According to ML-r2SCAN+rVV10, the (113) face of tetragonal hafnium zirconium antimonide HfZrSb2 in P4/mmm, #123 has an E_vac − EF of 4.1 eV.
According to ML-DFT (r2SCAN), Au3Lu on amorphous ZrO2 with 2 O/nm² between them (remark: a learned potential made the glass) has a work of adhesion Wad for rigid separation of 3.4 J/m^2.
At the ML-r2SCAN+rVV10 level, Ba2HfSe2S2 in I4/mmm shows an estimated electronic band gap of 1.0 eV.
According to ML-DFT (r2SCAN), CdCuC2SN3 in Cm (temperature: 300) has a r2SCAN-BTE orientationally averaged lattice thermal conductivity at 300 K in the isotopically pure limit of 1.6 W/m·K.
According to ML-r2SCAN+rVV10, pyrochlore La2Zr2O7(110) covered by TaN(10-11) [P-62m] (remark: this method failed a lab check) has a work of separation per unit area of 1.3 J/m^2.
At the ML-r2SCAN+rVV10 level, a-Si–Zr–O–N (23.6 at.% Si, 16.4 at.% Zr, 20.4 at.% O and 39.6 at.% N) (remark: a learned potential made the glass) shows a modulus of elasticity in tension of 160 GPa.
According to ML-DFT (r2SCAN), Yb3Ge5 on GaP(001) has an areal energy density of the interface of 0.1 J/m^2.
At the ML-r2SCAN+rVV10 with HSE06 band edges level, monoclinic NbSe3(001) with an orthorhombic Pd3B(110) overlayer (remark: this method failed a lab check) shows an Ec − EF at the interface of 0.4 eV.
According to ML-DFT (r2SCAN), triclinic intermetallic Ti2NbZn2 in P-1, #2 has an estimated electronic band gap of 0.0 eV.
According to ML-r2SCAN, quasi-harmonic to first order, Zr8AlAuN5 in Cmcm has a mean linear thermal expansion coefficient at 300 K from r2SCAN of 7 ppm/°C.
According to ML-DFT (r2SCAN), Ba9Mn10Ga35Sn6 in Fmm2 has a plasma frequency of 2.0 eV.
At the ML-DFT (r2SCAN) level, orthorhombic NaPb2IO6 in Pmn21, #31 shows a hole effective mass of 1.9 m_e.
At the ML-DFT (r2SCAN) level, a dilute W solute in hexagonal Ti in P6/mmm, #191 shows an enthalpy of dissolution of the solute from its elemental form of 0.7 eV.
According to ML-hybrid DFT (HSE06), Cl on the O site in trigonal silver indium gallium oxide Ag2InGaO4 in P-3m1, #164 (remark: further charges may be stable) has a (+/0) donor level above the valence band of 1.7 eV.
According to ML-DFT (r2SCAN), tetragonal lithium copper tantalum oxide LiCu2Ta4O12 in P-4m2, #115 has a formation energy from the elements of -2.6 eV/atom.
At the ML-DFT (r2SCAN) level, the (10-11) surface of Mg2N in P-31m shows an E_vac − EF of 3.2 eV.
At the ML-r2SCAN and r2SCAN+rVV10 level, tetragonal copper tantalum telluride Cu3TaTe4 in P-42m, #111 shows an optical permittivity ε_opt of 9.
According to ML-r2SCAN+rVV10 with HSE06 band edges, the cubic MgAl2O4(100)/hexagonal SrIn2P2(0001) heterointerface has a valence band offset Ev(film) − Ev(substrate) of -4.3 eV.
According to ML-r2SCAN with HSE06 band edges, a Nb2Se3 contact to GaAs(110) (remark: this method failed a lab check) has an Ec − EF at the interface of 0.8 eV.
According to ML-DFT (r2SCAN), a VSi gate electrode on a-ZrO2 (remark: a learned potential made the glass) has a work of adhesion Wad for rigid separation of 1.8 J/m^2.
At the ML-DFT (r2SCAN) level, hexagonal radium zirconium tantalum oxide Ra2ZrTaO6 in P63/mmc, #194 shows a shear modulus of 82 GPa.
At the ML-DFT (r2SCAN) level, the (112) surface of HgMnSb2 in I4/mmm shows a surface energy σ of 0.3 J/m^2.
At the ML-DFT (r2SCAN) level, a largely disordered TcZr gate electrode on a-Al2O3, with 7 interfacial O atoms per nm² (remark: a learned potential made the glass) shows a work of adhesion Wad for rigid separation of 3.0 J/m^2.
According to ML-DFT (r2SCAN), cubic intermetallic La4Mn2Ga3Pd12 in Fm-3m, #225 has an estimated electronic band gap of 0.0 eV.
At the ML-r2SCAN+rVV10 level, trigonal Se(10-10) covered by cubic KBr(100) (remark: this method failed a lab check) shows a work of separation per unit area of 0.2 J/m^2.
At the ML-DFT (r2SCAN) level, the (001) face of orthorhombic Ca6Al2Zn3In4Ni6 in Pmma, #51 shows a r²SCAN ΔE_ads(F) of -2.6 eV.
According to ML-HSE06 with spin-orbit coupling, trigonal Al8SbAs7 in P321, #150 has an estimated electronic band gap of 1.6 eV.
At the ML-DFT (r2SCAN) level, triclinic intermetallic Fe3ZnAu2 in P1, #1 shows a shear modulus of 42 GPa.
According to ML-DFT (r2SCAN), the (001) face of tetragonal scandium cobalt niobium germanide Sc4Co2NbGe in P4/mmm, #123 has a surface energy σ of 1.5 J/m^2.
According to ML-hybrid DFT (HSE06), orthorhombic SO3 in Cmcm, #63 has an estimated electronic band gap of 6.8 eV.
According to ML-r2SCAN+rVV10, bilayer Pt2SbTe2 (remark: this method failed a lab check) has a separation energy per unit area of 0.56 J/m^2.
At the ML-DFT (r2SCAN) level, orthorhombic magnesium nickel oxide Mg4NiO5 in Fdd2, #43 shows a mean linear CTE at 300 K of 10 ppm/°C.